Surrogate-model predictions

Within ML-HSE06, As on Si's site next to O on Si's site in 4H-SiC in P63mc (remark: shallow levels aren't counted) is found to have a +2/+1 level, VBM-referenced of 0.61 eV.
The 1NN complex of a vacancy left by a missing O atom with C substituting for O in hexagonal La2O3 was studied in ML-predicted HSE06 (remark: shallow levels aren't counted), where its E(+4/+2) − E_VBM equals 2.74 eV.
A lithium interstitial adjacent to a vanadium interstitial in diamond cubic elemental silicon was studied in surrogate hybrid DFT (HSE06) (remark: shallow levels aren't counted), where its (+2/+1) defect level above the top of the valence band equals 0.53 eV.
An As_O substitution paired with a Na atom occupying a Zr site in monoclinic ZrO2 was studied in ML-predicted HSE06 (remark: shallow levels aren't counted), where its transition level above valence band (-2/-3) equals 3.37 eV.
Within ML-HSE06, a Ba atom occupying a Zn site paired with N at an O site in wurtzite ZnO in P63mc (remark: shallow levels aren't counted) is found to have a transition level above valence band (+3/0) of 0.65 eV.
The nearest-neighbour configuration of a single O vacancy and interstitial Be in monoclinic HfO2 was studied in ML-predicted HSE06 (remark: shallow levels aren't counted), where its ε(-1/-2) referenced to the valence band edge equals 5.34 eV.
Within estimated HSE06, sodium at a titanium site paired with an iron interstitial in tetragonal SrTiO3 (remark: shallow levels aren't counted) is found to have a transition level for -1/-2 relative to the VBM of 1.83 eV.
As on C's site next to Co on C's site in cubic diamond (C) was studied in estimated HSE06 (remark: shallow levels aren't counted), where its 0/-1 ionization level above the VBM equals 4.67 eV.
Within ML-HSE06, the nearest-neighbour configuration of Sn at a site normally held by B and the Re-on-B substitution in cubic BN (remark: shallow levels aren't counted) is found to have a thermodynamic charge transition level (+2/+1) from the valence band of 3.07 eV.
Within surrogate HSE06, F on O's site next to Ga on Hf's site in hafnon, HfSiO4 (remark: shallow levels aren't counted) is found to have a position of the 0/-2 level above the VBM of 5.66 eV.
Cu at an interstitial site and the C_Al substitutional defect on neighbouring sites in α-Al2O3 was studied in ML-HSE06 (remark: shallow levels aren't counted), where its ε(-3/-4) above the valence band maximum equals 7.27 eV.
Interstitial C next to interstitial H in bixbyite Y2O3 was studied in ML-HSE06 (remark: shallow levels aren't counted), where its 0/-1 level relative to the VBM equals 3.39 eV.
The nearest-neighbour configuration of the Al-on-Ca substitution and the Na_Ca substitutional defect in CaF2 in Fm-3m was studied in ML-predicted HSE06 (remark: shallow levels aren't counted), where its transition level above valence band (+1/0) equals 0.99 eV.
A nearest-neighbor pair of a vacancy on the Zr site and Sb on the Hf site in HfZrO4 in Pc (an ordered alloy) was studied in surrogate HSE06 (remark: shallow levels aren't counted), where its -3/-5 charge-state transition energy above the VBM equals 4.52 eV.
Within estimated HSE06, a nearest-neighbor pair of substitutional P on the O sublattice and Li replacing a Si atom in Si2N2O in Cmc21 (remark: shallow levels aren't counted) is found to have a +2/+1 level relative to the VBM of 1.43 eV.
Within estimated HSE06, a Ta_La substitution next to interstitial Cu in rhombohedral LaAlO3 (remark: shallow levels aren't counted) is found to have a +3/+2 level, VBM-referenced of 3.77 eV.
The nearest-neighbour configuration of Be on the Ti sublattice and N at an interstitial site in rutile TiO2 was studied in estimated HSE06 (remark: shallow levels aren't counted), where its +1/0 level, VBM-referenced equals 1.17 eV.
Within ML-predicted HSE06, C at a site normally held by N in the first coordination shell of one Mg atom in place of a host Si atom in β-Si3N4 (remark: shallow levels aren't counted) is found to have a ε(+1/0) above the valence band maximum of 1.23 eV.
Within surrogate HSE06, interstitial Cr next to interstitial O in α-quartz SiO2 in P3221 (remark: shallow levels aren't counted) is found to have a +2/+1 ionization level above the VBM of 0.91 eV.
Within ML-HSE06, the nearest-neighbour configuration of the S-on-O substitution and the V_In defect in bixbyite In2O3 in Ia-3 (remark: shallow levels aren't counted) is found to have a transition level above valence band (+3/+2) of 1.68 eV.
The Ca_Mo-Cl_i complex in bulk 2H-MoS2 was studied in surrogate HSE06 (remark: shallow levels aren't counted), where its thermodynamic 0/-1 level above the valence band equals 0.32 eV.
Mo substituting for Al with one Ca atom in place of a host Al atom as its nearest neighbour in wurtzite AlN in P63mc was studied in surrogate HSE06 (remark: shallow levels aren't counted), where its transition level for +1/0 relative to the VBM equals 2.43 eV.
Within ML-estimated HSE06, the nearest-neighbour pair of the La-on-Ga substitution and the Fe interstitial in β-Ga2O3 in C2/m (remark: shallow levels aren't counted) is found to have a transition level for +1/0 relative to the VBM of 3.68 eV.
O on Se's site next to Sn on W's site in 2H-WSe2 in P63/mmc was studied in ML-predicted HSE06 (remark: shallow levels aren't counted), where its -1/-2 level, VBM-referenced equals 0.69 eV.